Estimated by a model fitted to DFT

[ML-estimated HSE06] monoclinic HfO2 (P21/c), Mo on Hf's site next to Nb on Hf's site (remark: shallow levels aren't counted): E(2−/−) - E_VBM = 4.8 eV
[estimated HSE06] theta-Al2O3 (C2/m), Sb on Al's site next to interstitial H (remark: shallow levels aren't counted): E(0/+) - E_VBM = 4.64 eV
[ML-HSE06] beta-Ga2O3 (C2/m), Cl on O's site next to Cu on Ga's site (remark: shallow levels aren't counted): E(−/0) - E_VBM = 2.38 eV
[surrogate HSE06] 2H-WS2 (P63/mmc), Mg on W's site next to Nb on W's site (remark: shallow levels aren't counted): E(−/0) - E_VBM = 0.1 eV
[ML-estimated HSE06] 2H-WSe2 (P63/mmc), Hf on W's site next to Re on W's site (remark: shallow levels aren't counted): E(−/0) - E_VBM = 0.2 eV
[ML-estimated HSE06] α-quartz SiO₂ (P3₂21, No. 154), sulfur replacing oxygen next to a fluorine interstitial (remark: shallow levels aren't counted): E(+/2+) - E_VBM = 0.43 eV
[ML-predicted HSE06] BN (F-43m, No. 216), antimony replacing boron next to a vanadium interstitial (remark: shallow levels aren't counted): E(2+/3+) - E_VBM = 2.39 eV
[ML-predicted HSE06] diamond (C), vacancy next to a sodium interstitial (remark: shallow levels aren't counted): E(0/+) - E_VBM = 0.82 eV
[ML-HSE06] wurtzite AlN (P63mc), interstitial Li next to interstitial N (remark: shallow levels aren't counted): E(+/2+) - E_VBM = 1.23 eV
[surrogate HSE06] diamond cubic Si (Fd-3m), Se on Si's site next to interstitial Cu (remark: shallow levels aren't counted): E(0/+) - E_VBM = 0.89 eV
[estimated HSE06] bromellite (BeO), sulfur replacing oxygen next to tantalum replacing beryllium (remark: shallow levels aren't counted): E(4−/3−) - E_VBM = 9.55 eV
[estimated HSE06] wurtzite GaN (P6₃mc, No. 186), beryllium interstitial next to interstitial nitrogen (remark: shallow levels aren't counted): E(2+/3+) - E_VBM = 0.14 eV
[ML-predicted HSE06] indium gallium zinc oxide (InGaZnO₄) (P2/m, No. 10), silver replacing indium next to antisite zinc on the gallium sublattice, ordered alloy structure (remark: shallow levels aren't counted): E(0/+) - E_VBM = 0.3 eV
[surrogate HSE06] ZnTe (F-43m), P on Zn's site next to interstitial Fe (remark: shallow levels aren't counted): E(+/2+) - E_VBM = 0.46 eV
[ML-HSE06] ordered Hf₀.₅Zr₀.₅O₂ (Pc, No. 7), phosphorus replacing oxygen next to scandium replacing hafnium, ordered alloy structure (remark: shallow levels aren't counted): E(4+/6+) - E_VBM = 1.53 eV
[surrogate HSE06] wurtzite ZnO, iodine replacing oxygen next to phosphorus replacing zinc (remark: shallow levels aren't counted): E(2+/4+) - E_VBM = 1.08 eV
[ML-estimated HSE06] molybdenite (MoS₂) (P6₃/mmc, No. 194), chlorine replacing sulfur next to a lithium interstitial (remark: shallow levels aren't counted): E(+/2+) - E_VBM = 0.54 eV
[estimated HSE06] 4H-SiC, vanadium replacing silicon next to an iron interstitial (remark: shallow levels aren't counted): E(−/0) - E_VBM = 2.71 eV